Estimates for ideal, clean interfaces

tetragonal MoB(001)/cubic BaMoO₃(100) junction by ML-r2SCAN+rVV10 → work of separation (WoS) 2.42 J/m^2
Fm-3m Al(111) on P63/mmc Tc(10-11) by ML-r2SCAN+rVV10 → work of separation (WoS) 4.76 J/m^2
Pm-3m CsPbF3(110) on F-43m CdS(110) by ML-r2SCAN+rVV10 → work of separation (WoS) 0.48 J/m^2
Pm-3m Pd3Sn(100) on Fm-3m Co2MnSi(211) by ML-r2SCAN+rVV10 → work of separation (WoS) 3.82 J/m^2
Cmcm CaTi2O4(010) on I41/amd CaCrO4(110) by ML-r2SCAN+rVV10 (remark: this method failed a lab check: work of separation) → work of separation (WoS) 2.5 J/m^2
hexagonal YB₂(101̄0)/orthorhombic Cu₂GeTe₃(121) junction by ML-r2SCAN+rVV10 → work of separation (WoS) 2.45 J/m^2
TiO₂(101) (P4₂/mnm)/t-HfO₂(001) junction by ML-r2SCAN+rVV10 → work of separation (WoS) 1.87 J/m^2
hexagonal Zr₅Al₃C(0001)/orthorhombic YGe(001) junction by ML-r2SCAN+rVV10 → work of separation (WoS) 2.76 J/m^2
face-centered cubic Ag(110)/tetragonal YB₄(110) junction by ML-r2SCAN+rVV10 → work of separation (WoS) 2.55 J/m^2
cubic TaN(100)/cubic ErSb(100) junction by ML-r2SCAN+rVV10 → work of separation (WoS) 1.59 J/m^2
hexagonal SrAg₅(101̄0)/tetragonal NbPd₃(001) junction by ML-r2SCAN+rVV10 → work of separation (WoS) 2.59 J/m^2
NaCl-type LaBi(100)/cubic V₃Si(100) junction by ML-r2SCAN+rVV10 → work of separation (WoS) 2.44 J/m^2
TiSi₂(010) (Cmcm)/orthorhombic K₂PtS₂(001) junction by ML-r2SCAN+rVV10 (remark: this method failed a lab check: work of separation) → work of separation (WoS) 0.44 J/m^2
Sr(111) on SnO2(110) (rutile structure) by ML-r2SCAN+rVV10 (remark: this method failed a lab check: a work of adhesion's change between two substrates) → interfacial cleavage energy 2.54 J/m^2
hexagonal NiSb(0001)/rhombohedral RbErO₂(101̄4) junction by ML-r2SCAN+rVV10 (remark: this method failed a lab check: work of separation) → work of separation (WoS) 1.39 J/m^2
Ce(111) on YF3(001) (β-YF3 structure) by ML-r2SCAN+rVV10 (remark: this method failed a lab check: a work of adhesion's change between two substrates) → interfacial cleavage energy 1.2 J/m^2
cubic MgPd(100)/scheelite ZrGeO₄(001) junction by ML-r2SCAN+rVV10 (remark: this method failed a lab check: work of separation) → work of separation (WoS) 1.99 J/m^2
V(110) coating on V₂C(110) by ML-r2SCAN+rVV10 (remark: this method has passed no lab check, and failed one on pairs that react) → interfacial cleavage energy 4.95 J/m^2
orthorhombic Si₂N₂O(010)/hexagonal AlN(101̄0) junction by ML-r2SCAN+rVV10 → work of separation (WoS) 3.93 J/m^2
Fm-3m PbS(100) on P-3m1 SrZn2As2(10-11) by ML-r2SCAN+rVV10 → work of separation (WoS) 0.74 J/m^2
hexagonal Zn(0001)/cubic BaO(100) junction by ML-r2SCAN+rVV10 (remark: this method failed a lab check: work of separation) → work of separation (WoS) 0.77 J/m^2
cubic NiAl(110)/rhombohedral RbSmO₂(101̄4) junction by ML-r2SCAN+rVV10 (remark: this method failed a lab check: work of separation) → work of separation (WoS) 0.83 J/m^2
CuAu(101) coating on LiAlO₂(100) by ML-r2SCAN+rVV10 (remark: this method failed a lab check: a work of adhesion's change between two substrates) → interfacial cleavage energy 0.54 J/m^2
P63/mmc Ti3AlC2(0001) on I-4 ZnGa2S4(100) by ML-r2SCAN+rVV10 (remark: this method failed a lab check: work of separation) → work of separation (WoS) 2.66 J/m^2